Estimated by a model fitted to DFT

ZnTe in F-43m, Fe on Zn's site next to Mn on Zn's site by ML-estimated HSE06 hybrid DFT → complex binding energy for Fe_Zn⁰ + Mn_Zn⁻¹ -> (Fe_Zn–Mn_Zn)⁻¹ (isolated defects minus complex) 0.15 eV
wurtzite gallium mononitride in P6₃mc, complex formed by a substitutional tin impurity at the gallium site and a substitutional titanium impurity at the gallium site (Sn_Ga–Ti_Ga) by estimated HSE06 hybrid DFT → complex binding energy for Sn_Ga⁺¹ + Ti_Ga⁰ -> (Sn_Ga–Ti_Ga)⁺¹ (isolated defects minus complex) 0.05 eV
wurtzite zinc monoxide in P6₃mc, complex formed by a substitutional arsenic impurity at the zinc site and a substitutional antimony impurity at the zinc site (As_Zn–Sb_Zn) by ML-predicted HSE06 hybrid DFT → complex binding energy for As_Zn⁺¹ + Sb_Zn⁺¹ + e⁻ -> (As_Zn–Sb_Zn)⁺¹ (isolated defects minus complex) 0.12 eV
beta-Si3N4 in P63/m, Sb on Si's site next to Sr on Si's site by ML-predicted HSE06 hybrid DFT → complex binding energy for neutral pair from neutral constituents (isolated defects minus complex) 3.55 eV
HfO₂ (hafnium(IV) oxide) in Pca2₁, complex formed by a substitutional carbon impurity at the oxygen site and vanadium in an interstitial position by ML-estimated HSE06 hybrid DFT → complex binding energy for C_O⁻² + vanadiumᵢ⁺² -> (C_O–vanadiumᵢ)⁰ (isolated defects minus complex) 2.05 eV
cubic Sc2O3 in Ia-3, P on Sc's site next to interstitial Mn by ML-HSE06 hybrid DFT → complex binding energy for P_Sc⁺² + Mnᵢ⁺² -> (P_Sc–Mnᵢ)⁺⁴ (isolated defects minus complex) -0.09 eV
zinc-blende InP in F-43m, Mg on In's site next to Nb on In's site by ML-estimated HSE06 hybrid DFT → complex binding energy for p-type limit, EF = Ev (isolated defects minus complex) 0.56 eV
HfZrO4 in Pc, Ag on Zr's site next to interstitial K, an ordered alloy by ML-predicted HSE06 hybrid DFT → complex binding energy for Ag_Zr⁺¹ + Kᵢ⁺¹ -> (Ag_Zr–Kᵢ)⁺² (isolated defects minus complex) 0.39 eV